amorphous Si0.9P0.1O1.76N0.2 on GaN; ML-r2SCAN with hybrid band edges (remark: a learned potential made the glass; this method failed a lab check); electron barrier 3.9 eV
4H-SiC channel with an a-Hf0.9Tb0.1O1.95 dielectric; ML-r2SCAN with hybrid band edges (remark: a learned potential made the glass; this method failed a lab check; 4f levels left out); electron barrier 0.8 eV
InAlAs2 channel with an a-Si0.7P0.3O2.15 dielectric; ML-r2SCAN with hybrid band edges (remark: a learned potential made the glass; this method failed a lab check); electron barrier 3.4 eV
GaN channel with an a-SmTaTe4 dielectric; ML-r2SCAN with hybrid band edges (remark: a learned potential made the glass; this method failed a lab check; 4f levels left out); electron barrier 0.9 eV